Machine-learning estimates, not calculations

ML-estimated r²SCAN+rVV10 gives rhombohedral Bi(0001)/hexagonal MgB2(10-11) a work of separation of 0.75 J/m^2.

ML-estimated r²SCAN+rVV10 gives orthorhombic Sb2S3(100)/tetragonal Ba2ZrS4(001) a work of separation of 0.36 J/m^2.

ML-estimated r²SCAN+rVV10 predicts that Zn(0001) on a C49-type HfSi2(111) substrate (remark: this method has passed no lab check, and failed one on pairs that react) has a work of separation of 1.55 J/m^2.

ML-estimated r²SCAN+rVV10 gives Cd(0001) on a TiO2(001) (brookite type) substrate (remark: this method failed a lab check: a work of adhesion's change between two substrates) a work of separation of 0.51 J/m^2.

ML-estimated r²SCAN+rVV10 gives Pm-3m TiRe(110) on Imm2 Cu2GeTe3(010) a work of separation of 2.48 J/m^2.

ML-estimated r²SCAN+rVV10 gives cubic YB12(110)/cubic LaZn(110) a work of separation of 3.56 J/m^2.

ML-estimated r²SCAN+rVV10 predicts that orthorhombic InOF(011)/tetragonal ZrGeO4(112) has a work of separation of 1.75 J/m^2.

ML-estimated r²SCAN+rVV10 gives Mg(0001) on a delafossite-type PdCoO2(01−11) substrate (remark: this method has passed no lab check, and failed one on pairs that react) a work of separation of 3.2 J/m^2.

ML-estimated r²SCAN+rVV10 gives P42/mnm V8N(100) on P6/mmm YCu5(0001) a work of separation of 3.82 J/m^2.

ML-estimated r²SCAN+rVV10 gives cubic CaF2(110)/orthorhombic NdGaO3(001) a work of separation of 1.26 J/m^2.

ML-estimated r²SCAN+rVV10 predicts that Fm-3m YP(100) on P63/mmc Al5C3N(0001) (remark: this method failed a lab check: work of separation) has a work of separation of 0.84 J/m^2.

ML-estimated r²SCAN+rVV10 predicts that Pm-3m ErMg(110) on P-31m Ta2N(10-10) has a work of separation of 3.26 J/m^2.

ML-estimated r²SCAN+rVV10 predicts that cubic NbO(100)/hexagonal C(0001) has a work of separation of 0.71 J/m^2.

ML-estimated r²SCAN+rVV10 gives orthorhombic La3TaO7(110)/tetragonal CuGaSe2(101) a work of separation of 1.14 J/m^2.

ML-estimated r²SCAN+rVV10 gives P-3m1 Ta2C(0001) on P42/mnm MgF2(101) (remark: this method failed a lab check: work of separation) a work of separation of 1.24 J/m^2.

ML-estimated r²SCAN+rVV10 predicts that P63/mcm Zr5Al3C(10-10) on Cmcm AgCuS(110) (remark: this method failed a lab check: work of separation) has a work of separation of 2.62 J/m^2.

ML-estimated r²SCAN+rVV10 predicts that rhombohedral RbLuO2(0001)/orthorhombic SrGd2O4(100) has a work of separation of 1.22 J/m^2.

ML-estimated r²SCAN+rVV10 predicts that cubic ZrRu(110)/orthorhombic Pt2Ge3(100) has a work of separation of 3.51 J/m^2.

ML-estimated r²SCAN+rVV10 gives hexagonal TiB2(0001)/hexagonal Cr2AlC(0001) a work of separation of 5.94 J/m^2.

ML-estimated r²SCAN+rVV10 gives tetragonal TiAlN2(110) [rock salt (100)]/cubic Au(111) a work of separation of 1.7 J/m^2.

ML-estimated r²SCAN+rVV10 predicts that P63/mmc Os(10-11) on P63/mmc Ho(10-11) has a work of separation of 4.33 J/m^2.

ML-estimated r²SCAN+rVV10 gives hexagonal MoSe2(0001)/hexagonal Zr2N2S(0001) a work of separation of 0.34 J/m^2.

ML-estimated r²SCAN+rVV10 predicts that P4/mcc TaTe4(100) on P3121 GaPO4(10-12) (remark: this method failed a lab check: work of separation) has a work of separation of 0.42 J/m^2.

ML-estimated r²SCAN+rVV10 predicts that cubic PrB6(111)/trigonal AlPO4(0001) (remark: this method failed a lab check: work of separation) has a work of separation of 1.18 J/m^2.

ML-estimated r²SCAN+rVV10 gives cubic RuAl(100)/orthorhombic SrHfO3(010) (remark: this method failed a lab check: work of separation) a work of separation of 3.06 J/m^2.

ML-estimated r²SCAN+rVV10 predicts that Pb(001) on LaPO4(010) (monazite structure) (remark: this method failed a lab check: a work of adhesion's change between two substrates) has a work of separation of 0.33 J/m^2.

ML-estimated r²SCAN+rVV10 predicts that Pm-3m LiTl(111) on P6/mmm YSi2(10-10) has a work of separation of 1.21 J/m^2.

ML-estimated r²SCAN+rVV10 gives hexagonal Y5Ge3(10-10)/orthorhombic La4O4Se3(100) (remark: this method failed a lab check: work of separation) a work of separation of 1.9 J/m^2.

ML-estimated r²SCAN+rVV10 gives Pt(001) on a TaN(10−11) (ε-TaN type) substrate (remark: this method has passed no lab check, and failed one on pairs that react) a work of separation of 4.11 J/m^2.

ML-estimated r²SCAN+rVV10 predicts that cubic TmTl(110)/tetragonal Pd4S(001) has a work of separation of 3.52 J/m^2.

ML-estimated r²SCAN+rVV10 gives cubic InSb(111)A/tetragonal BaTe3(100) a work of separation of 0.87 J/m^2.

ML-estimated r²SCAN+rVV10 predicts that tetragonal V8N(100)/trigonal Te(10-10) (remark: this method failed a lab check: work of separation) has a work of separation of 3.21 J/m^2.